Neural-network predictions for possibly hypothetical materials (not first-principles results)

ML-r2SCAN+rVV10 run on ScLu3YTb3Rb8Te16 (P3) finished: effective mass of electrons = 0.73 mₑ
an ML model of the study of adsorption in HSE06+D4 (starting from r2SCAN's structures) run on Zr2Ba2O5 (Imma), (110)-oriented surface finished: H adsorption energy (HSE06+D4) = -1.05 eV
ML-DFT-r2SCAN run on Al2Ba3N4 (Pnna), neutral vacant N site, N-rich finished: E_f = 3.55 eV
ML-r2SCAN+rVV10 run on Pt(111)/Pd2Si(10−11) (remark: this method failed a lab check) finished: work of separation W_sep = 3.33 J/m^2
ML-r2SCAN+rVV10 with HSE06 band edges run on P42/mnm ZnF2(100) on Cmc21 Al4CO4(010) finished: valence-band edge of ZnF2 above that of Al4CO4 = -2.28 eV
ML-r2SCAN+rVV10 run on Mg5CaSb4 (P-3m1), (20-21)-oriented surface finished: ionisation energy = 4.10 eV
ML-DFT-r2SCAN run on Ru alloyed with Y (T = 400 K) finished: intergranular segregation free energy = -1.16 eV
ML-DFT-r2SCAN run on diarsenic tritelluride (As2Te3) (R-3m), neutral vacant As site, As-rich finished: E_f = 0.68 eV
ML-r2SCAN with HSE06 band edges run on InAlAs2(001) covered by YH2 (remark: this method failed a lab check) finished: n-type Schottky barrier = 0.21 eV
ML-r2SCAN+rVV10 run on aluminum bismuth oxide glass (Bi/(Al+Bi) = 0.46) (remark: a learned potential made the glass) finished: Young modulus = 78 GPa
ML-r2SCAN+U and HSE06 run on ZnCaO2 (I-42d) finished: optical dielectric constant = 3.28
ML-DFT-HSE06 run on Zn2BeSSe2 (Cmc21) finished: predicted band gap E_g = 3.56 eV
ML-r2SCAN+rVV10 run on ML BiOCl/HfSiS finished: unrelaxed work of separation W_sep = 0.23 J/m^2
ML-r2SCAN+rVV10 run on SnCd12Zn2MnS16 (I-43m) finished: effective mass of electrons = 0.237 mₑ
ML-r2SCAN+rVV10 run on amorphous In77Hf13Zr10 oxide (remark: a learned potential made the glass) finished: formation energy E_f = -2.27 eV/atom
ML-RPBE run on Mn8Zr3Si (P3m1), (11-20)-oriented surface finished: E_ads(N) from RPBE = -2.07 eV
an ML model of a dielectric-dependent hybrid+SOC run on interface of β-Ga0.5Al1.5O3 with β-In0.25Al0.75GaO3 (substrate: β-Al1.25Ga0.75O3(001)) (remark: this method failed a lab check) finished: valence-band edge of β-Al1.5Ga0.5O3 above that of β-Al0.75In0.25GaO3 = -0.33 eV
ML-DFT-r2SCAN run on Bi3InEu6Na8Ba2 (C2/m) finished: ω_p = 0.90 eV
ML-DFT-r2SCAN run on AlCu3SnP3 (Pna21) finished: room-temperature resistivity = 41.7 uOhm cm
ML-DFT-r2SCAN run on Ag3In8MnZr5Mg3 (R-3m) finished: room-temperature resistivity = 47 uOhm cm
ML-r2SCAN+U+rVV10 and HSE06 run on MnN2H6Cl2 (C2/m) finished: ε_s = 5.95
ML-DFT-r2SCAN run on monoclinic HoP5O14 (C2/c) finished: effective mass of holes = 11.0 mₑ
ML-r2SCAN+rVV10 with HSE06 band edges run on Bi(0001)/TeO2(100) finished: n-type Schottky barrier = 1.74 eV
ML-r2SCAN+rVV10 run on GaSiZnOx glass (Ga:Si:Zn = 49:39:12) (remark: a learned potential made the glass) finished: formation energy E_f = -2.35 eV/atom
ML-r2SCAN+rVV10 run on P-6m2 LiPd(10-10)/P6/mmm MgB2(10-11) (remark: this method failed a lab check) finished: work of separation W_sep = 2.90 J/m^2
ML-r2SCAN with HSE06 band edges run on GaSb(001) covered by ScCo2 (remark: this method failed a lab check) finished: n-type Schottky barrier = 0.23 eV
ML-r2SCAN+rVV10 run on ErSbCl6 (C2), (001)-oriented surface finished: surface energy σ = 0.11 J/m^2
ML-r2SCAN+U run on Cu3MoO6 (P21/c) finished: formation energy from the elements = -1.22 eV/atom
ML-DFT-r2SCAN run on ScIrTiAl4 (P2/m) finished: predicted band gap E_g = 0.00 eV
an ML model of a dielectric-dependent hybrid+SOC run on interface of KTaO3 with Bi0.5La0.5ScO3 (substrate: SrTiO3(001)) (remark: this method failed a lab check) finished: valence-band edge of KTaO3 above that of La0.5Bi0.5ScO3 = -1.18 eV
ML-DFT-r2SCAN run on Ru4U2La3 (C2/m) finished: predicted band gap E_g = 0.00 eV
ML-r2SCAN+D3 run on Ge–Sb–Te–Se glass (24 at.% Ge, 13 at.% Sb, 45 at.% Te and 18 at.% Se) (remark: a learned potential made the glass) finished: predicted band gap E_g excluding band-tail states = 1.09 eV